Surrogate-model predictions

According to surrogate r2SCAN+rVV10, a film of NiSb(10-10) (P63/mmc) on TiC(100) (Fm-3m) has a work of separation of 1 J m-2.